About these data: all values are estimated by a machine-learned model of the named method and are neither calculated nor measured. Some random noise has been added.

When a Ga substitutional paired with a Ta substitutional in diamond cubic silicon (Fd-3m) is treated with ML-predicted HSE06, the pairing energy (positive = bound) for neutral defects is about 0.7 eV.
The binding energy (positive if they attract) (between neutral defects) for the C–In complex ($\mathrm{C_{i}}$–$\mathrm{In_{Si}}$) in Si, according to ML-predicted HSE06, is 0.9 eV.
The short answer is that the ML-predicted HSE06 binding energy of the added interstitial for the complex formed when zirconium at an interstitial site joins a vacancy whose nearest neighbours include two Te in Ge (remark: all defects neutral) is 2.0 eV.
For one iron atom in an interstitial position trapped by a monovacancy with three Bi substituted in its first shell in diamond-cubic Ge, the interstitial trapping energy (energy before capture minus energy after, neutral charge states throughout) expected from ML-predicted HSE06 is 0.8 eV.
For a complex of a Si vacancy and Na on a lattice site in Si-I, the ML-predicted HSE06 complex binding energy for neutral defects (energy released on pairing) is 2.9 eV.
If ML-predicted HSE06 is used for a vacancy with two Be on neighbouring lattice sites in Ge with interstitial chromium attached, the resulting trapping energy (energy released when the neutral cluster binds one more neutral interstitial) is 2.1 eV.
Within the ML-predicted HSE06 approximation, the full dissociation energy (cost of separating the cluster into a vacancy and individual dopants, all neutral) for a complex of one vacancy and one B and two Be on adjoining lattice sites in diamond cubic silicon takes the value 3.3 eV.
Within ML-predicted HSE06, the binding energy (positive if they attract) (between neutral defects) for selenium incorporated on the germanium sublattice complexed with nitrogen in an interstitial position in zinc blende SiGe (ordered arrangement of the alloy atoms) comes to about 1.8 eV.
Entry for a substitutional Mo impurity adjacent to a substitutional Si impurity in α-Ge: ML-predicted HSE06 association energy (isolated defects minus complex) for neutral pair from neutral constituents = -0.1 eV.
We report the ML-predicted HSE06 pair binding energy for neutral defects (isolated defects minus complex) for a vacancy of Ge next to interstitial Zr in zinc-blende SiGe (F-43m, an ordered alloy) as 2.6 eV.
For Wᵢ-Se_Si in Si, the pairing energy for neutral pair from neutral constituents (positive if bound) expected from ML-predicted HSE06 is 0.7 eV.
Checked the ML-predicted HSE06 incremental interstitial binding energy for the Ru_i defect added to the vacancy-dopant cluster Sn2V in Si (remark: all defects neutral) and got 2.5 eV.
The value we adopt for the ML-predicted HSE06 association energy (positive = bound) for neutral pair from neutral constituents of Re on Ge's site next to interstitial Mn in zinc-blende SiGe (F-43m, an ordered alloy) is 1.87 eV.
For the Hf_Si–Li_Si center in diamond cubic Si (Fd-3m, no. 227), ML-predicted HSE06 gives the binding energy (positive if they attract) (between neutral defects) as about 2.7 eV.
ML-predicted HSE06 interstitial trapping energy for the complex formed when a single hydrogen interstitial joins a single GaV defect in diamond cubic silicon (No. 227) (remark: all defects neutral): 2.2 eV.
The E_b (neutral pair from neutral constituents, energy cost of separating the pair) that ML-predicted HSE06 assigns to In on Ge's site next to Re on Ge's site in zinc-blende SiGe (F-43m, an ordered alloy) is 0.27 eV.
